Crystal & Method & Remark & Formation energy [eV per atom] \\
\hline
As-Te-Ga-Se glass (26 at.% Te, 12 at.% Ga and 9 at.% Se, balance As) & ML-r2SCAN+D3 & a learned potential made the glass & -0.02 \\
S-Ge-Ga glass (7 at.% Ge and 6 at.% Ga, balance S) & ML-r2SCAN+D3 & a learned potential made the glass & -0.08 \\
S-As-Te-Si glass (19 at.% As, 11 at.% Te and 6 at.% Si, balance S) & ML-r2SCAN+D3 & a learned potential made the glass & -0.10 \\
As-Si-S-Ge glass (26 at.% Si, 9 at.% S and 8 at.% Ge, balance As) & ML-r2SCAN+D3 & a learned potential made the glass & -0.12 \\
amorphous Si66Mg34 oxynitride with 40% N & ML-r2SCAN meta-GGA & a learned potential made the glass & -2.12 \\
Te-As-Si-Ga glass (18 at.% As, 12 at.% Si and 8 at.% Ga, balance Te) & ML-r2SCAN+D3 & a learned potential made the glass & 0.00 \\
tantalum silicon titanium yttrium oxide glass (Si/(Ta+Si+Ti+Y) = 0.37, Ti/(Ta+Si+Ti+Y) = 0.09, Y/(Ta+Si+Ti+Y) = 0.04) & ML-r2SCAN meta-GGA & a learned potential made the glass & -2.97 \\
MgSrON glass (36.7 at.% Mg, 15 at.% Sr, 41.5 at.% O and 6.8 at.% N) & ML-r2SCAN meta-GGA & a learned potential made the glass & -2.39 \\
aluminum magnesium silicon titanium oxide glass (Mg/(Al+Mg+Si+Ti) = 0.39, Ti/(Al+Mg+Si+Ti) = 0.05, Si/(Al+Mg+Si+Ti) = 0.04) & ML-r2SCAN meta-GGA & a learned potential made the glass & -3.03 \\
Se-Si glass (28 at.% Si, balance Se) & ML-r2SCAN+D3 & a learned potential made the glass & -0.33 \\
silicon magnesium tantalum oxide glass (Mg/(Si+Mg+Ta) = 0.31, Ta/(Si+Mg+Ta) = 0.25) & ML-r2SCAN meta-GGA & a learned potential made the glass & -2.94 \\
aluminum silicon tantalum strontium oxide glass (Si/(Al+Si+Ta+Sr) = 0.23, Ta/(Al+Si+Ta+Sr) = 0.13, Sr/(Al+Si+Ta+Sr) = 0.12) & ML-r2SCAN meta-GGA & a learned potential made the glass & -3.10 \\
aluminum yttrium silicon oxide glass (Y/(Al+Y+Si) = 0.22, Si/(Al+Y+Si) = 0.12) & ML-r2SCAN meta-GGA & a learned potential made the glass & -3.26 \\
amorphous Si65Ta21Al14 oxide & ML-r2SCAN meta-GGA & a learned potential made the glass & -2.94 \\
S-Bi-Ga-Te glass (15 at.% Bi, 8 at.% Ga and 8 at.% Te, balance S) & ML-r2SCAN+D3 & a learned potential made the glass & -0.16 \\
SiTiON glass (28.5 at.% Si, 6.7 at.% Ti, 53.8 at.% O and 11 at.% N) & ML-r2SCAN meta-GGA & a learned potential made the glass & -2.56 \\
silicon magnesium tantalum titanium oxide glass (Mg/(Si+Mg+Ta+Ti) = 0.25, Ta/(Si+Mg+Ta+Ti) = 0.12, Ti/(Si+Mg+Ta+Ti) = 0.05) & ML-r2SCAN meta-GGA & a learned potential made the glass & -2.93 \\
magnesium scandium silicon oxide glass (Sc/(Mg+Sc+Si) = 0.23, Si/(Mg+Sc+Si) = 0.12) & ML-r2SCAN meta-GGA & a learned potential made the glass & -3.05 \\
amorphous Ta45Sc29Si26 oxide & ML-r2SCAN meta-GGA & a learned potential made the glass & -3.12 \\
amorphous As34Si12Ge11Se43 & ML-r2SCAN+D3 & a learned potential made the glass & -0.12 \\
Se-Si-As glass (19 at.% Si and 6 at.% As, balance Se) & ML-r2SCAN+D3 & a learned potential made the glass & -0.21 \\
amorphous Ge16Al12Te65Se7 & ML-r2SCAN+D3 & a learned potential made the glass & -0.09 \\
Ge-Se-Te-Sb glass (24 at.% Se, 24 at.% Te and 13 at.% Sb, balance Ge) & ML-r2SCAN+D3 & a learned potential made the glass & -0.01 \\
silicon magnesium oxide glass (Si₀.₈₆Mg₀.₁₄O₁.₈₆) & ML-r2SCAN meta-GGA & a learned potential made the glass & -2.90 \\
Te-Si-Ge-Sb-Se glass (18 at.% Si, 17 at.% Ge, 13 at.% Sb and 10 at.% Se, balance Te) & ML-r2SCAN+D3 & a learned potential made the glass & 0.01 \\
AlScON glass (37.3 at.% Al, 6.1 at.% Sc, 39.6 at.% O and 17 at.% N) & ML-r2SCAN meta-GGA & a learned potential made the glass & -2.56 \\
Se-Si-As glass (13 at.% Si and 8 at.% As, balance Se) & ML-r2SCAN+D3 & a learned potential made the glass & -0.12 \\
amorphous Ga91Al9 oxide & ML-r2SCAN meta-GGA & a learned potential made the glass & -2.32 \\
amorphous As64Al26Y10 oxynitride with 36% N & ML-r2SCAN meta-GGA & a learned potential made the glass & -1.78 \\
amorphous Ge38Sb4Se40S18 & ML-r2SCAN+D3 & a learned potential made the glass & -0.19 \\
SiYAlON glass (17.7 at.% Si, 13 at.% Y, 8.6 at.% Al, 46.8 at.% O and 14 at.% N) & ML-r2SCAN meta-GGA & a learned potential made the glass & -2.80 \\
Te-Se-Si-Ge glass (24 at.% Se, 17 at.% Si and 5 at.% Ge, balance Te) & ML-r2SCAN+D3 & a learned potential made the glass & -0.07 \\